Estimates for ideal, clean interfaces

With ML-predicted r²SCAN+rVV10, we obtain for Pd(111) on SrO-ended SrTiO3(001) (cubic perovskite structure) (remark: this method failed a lab check: a work of adhesion's change between two substrates) a W_sep of 1.1 J m-2.
With ML-predicted r²SCAN+rVV10, we obtain for the MoB2(10-14)/Co2FeAl(100) interface a W_sep of 3.9 J m-2.
Calculations on P4/nmm ZrS(001) on Pnma GeSe(001) with ML-predicted r²SCAN+rVV10 (remark: this method failed a lab check: work of separation) yield a W_sep of 0.5 J m-2.
With ML-predicted r²SCAN+rVV10, we obtain for the Rh(110)/Cu2SnS3(010) interface (remark: this method failed a lab check: work of separation) a W_sep of 3.1 J m-2.